Estimated by a model fitted to DFT

Q: What does ML-predicted HSE06 give for the Se_O-Si_Ga complex in β-Ga2O3 (C2/m)?
A: The equilibrium binding energy at the conduction band's bottom is -0.31 eV.

Task: estimate the ML-predicted HSE06 result for a single H interstitial in the first coordination shell of interstitial Co in polar orthorhombic HfO2 (remark: shallow levels aren't counted).
Answer: position of the -1/-2 level above the VBM 5.11 eV

Task: estimate the ML-predicted HSE06 result for a nearest-neighbor pair of selenium replacing a carbon atom and a Cl_C substitution in 3C-SiC.
Answer: binding energy associated with Cl_C(+2) + Se_C(+2) → Cl_C–Se_C(+4) -1.64 eV

Q: What does surrogate HSE06 give for Y on Al's site next to interstitial K in wurtzite AlN?
A: The neutral complex dissociation energy is 0.29 eV.

Q: What does surrogate HSE06 give for the Cd_Ga-S_As complex in zinc-blende GaAs (F-43m)?
A: The binding energy for E_F pinned at the conduction band's bottom is 0.65 eV.

Task: estimate the ML-estimated HSE06 result for interstitial F and one Ba atom in place of a host Zr atom side by side in monoclinic ZrO2 (remark: shallow levels aren't counted).
Answer: thermodynamic -1/-3 level above the valence band 2.28 eV

Q: What does surrogate HSE06 give for one Ge atom in place of a host Ga atom and the Ta_Ga substitutional defect side by side in zinc-blende GaP?
A: The binding energy of the complex formed via Ge_Ga(+1) + Ta_Ga(+1) → Ge_Ga–Ta_Ga(+2) is -0.28 eV.

Task: estimate the surrogate HSE06 result for Y at an Al site paired with a H interstitial in α-Al2O3 (remark: shallow levels aren't counted).
Answer: +1/-1 ionization level above the VBM 5.42 eV

Q: What does estimated HSE06 give for substitutional P on the Te site immediately neighbouring an interstitial C atom in zinc-blende CdTe?
A: The binding energy with pair and constituents neutral is 1.17 eV.

Q: What does surrogate HSE06 give for the F_N-Sr_B complex in h-BN (P63/mmc)?
A: The binding energy (attraction positive) for F_N(-1) + Sr_B(-1) → F_N–Sr_B(-2) is 3.46 eV.

Q: What does surrogate HSE06 give for Sn migration by the interstitial mechanism in In2O3 (Ia-3) (bixbyite, charge +2)?
A: The long-range migration barrier is 1.36 eV.

Q: What does estimated r2SCAN give for interstitial C diffusion in SiGe (F-43m) (ordered zinc-blende, charge +2)?
A: The diffusion barrier is 0.83 eV.

Task: estimate the ML-predicted HSE06 result for the first-neighbour pair formed by interstitial Cl and Pt substituting for Si in diamond cubic Si (Fd-3m) (remark: shallow levels aren't counted).
Answer: energy of the 0/-1 transition below the conduction band bottom 0.21 eV

Task: estimate the ML-predicted HSE06 result for Ag at an Y site next to substitutional Zn on the Y sublattice in bixbyite Y2O3.
Answer: binding energy of the pair in charge state +1 1.05 eV

Q: What does surrogate HSE06 give for Ba on Ga's site next to Fe on Ga's site in wurtzite GaN (remark: shallow levels aren't counted)?
A: The transition level for 0/-1 relative to the VBM is 1.25 eV.

Q: What does ML-HSE06 hybrid DFT give for sodium at an interstitial site paired with vanadium at an interstitial site in periclase (magnesium oxide) (remark: shallow levels aren't counted)?
A: The (+4/+3) charge transition level above the VBM is 1.97 eV.

Task: estimate the estimated HSE06 result for Sn on Sc's site next to interstitial H in cubic Sc2O3 (Ia-3).
Answer: binding energy for Sn_Sc(+1) + H_i(-1) → Sn_Sc–H_i(0) 0.65 eV

Task: estimate the ML-predicted HSE06 result for lithium at a beryllium site next to zirconium replacing a beryllium atom in wurtzite BeO.
Answer: binding energy (positive if they attract) (between neutral defects) 6.38 eV

Q: What does estimated HSE06 give for a complex of a lithium interstitial and an extra, interstitial sodium atom in hexagonal GeO2 (remark: shallow levels aren't counted)?
A: The thermodynamic charge transition level (+2/0) from the valence band is 3.89 eV.

Task: estimate the ML-estimated HSE06 result for Zn substituting for La with the La monovacancy as its nearest neighbour in hexagonal La2O3 (remark: shallow levels aren't counted).
Answer: transition level above valence band (0/-1) 1.11 eV

Task: estimate the ML-estimated HSE06 result for a Cl_S substitution paired with a Ni_i interstitial in 2H-WS2 (remark: shallow levels aren't counted).
Answer: ε(+1/0) measured down from the conduction band edge 0.47 eV

Q: What does ML-HSE06 give for Cu on In's site next to Sr on Ga's site in In0.5Ga0.5As, with In and Ga in alternate (001) planes (the real alloy is mostly random) (remark: shallow levels aren't counted)?
A: The location of ε(0/-1) above the valence band edge is 0.2 eV.

Q: What does ML-estimated HSE06 give for Cl on interstitial sites in charge state +3 in LaAlO3 (R-3c) (rhombohedral)?
A: The hopping barrier for long-range diffusion is 2.31 eV.

Task: estimate the ML-estimated HSE06 result for B on the C site paired with substitutional Si on the C sublattice in cubic diamond (C).
Answer: association energy for B_C(-1) + Si_C(0) → B_C–Si_C(-1) -1.37 eV

Q: What does surrogate r2SCAN give for the interstitial W atom [0] in zinc-blende GaSb?
A: The long-range migration barrier is 1.14 eV.

Q: What does ML-HSE06 give for a N_i interstitial beside a Cl interstitial in fluorite CaF2?
A: The stabilization energy of the pair in Cl_i(-1) + N_i(-1) → Cl_i–N_i(-2) is -0.09 eV.

Q: What does ML-predicted r2SCAN give for Zr interstitial with charge 0 in bulk 2H-WSe2?
A: The long-range migration barrier is 1.68 eV.

Task: estimate the ML-estimated r2SCAN result for hafnium hopping via vacancies in ZnS (F-43m) (zinc-blende, on Zn's site, paired with a vacancy of Zn, charge -2).
Answer: energy barrier for diffusion (excluding formation) 1.75 eV

Task: estimate the estimated HSE06 result for an extra Cu atom between lattice sites directly beside the Cr interstitial in zinc-blende ZnTe.
Answer: pair binding energy at total charge +1 0.35 eV

Task: estimate the surrogate HSE06 result for the C_Ge-Pd_Ge pair in diamond-cubic Ge.
Answer: complex binding energy, C_Ge(0) + Pd_Ge(-2) → C_Ge–Pd_Ge(-2) 0.29 eV

Task: estimate the ML-estimated HSE06 result for Ta on Cu's site next to a vacancy of O in Cu2O (Pn-3m).
Answer: binding energy at E_F = the valence band's top 0.1 eV

Task: estimate the ML-predicted HSE06 result for the 1NN complex of the W_In substitutional defect with the N_i defect in InGaZnO4 (P2/m) (an ordered alloy).
Answer: complex binding energy, W_In(+2) + N_i(-1) → W_In–N_i(+1) 1.8 eV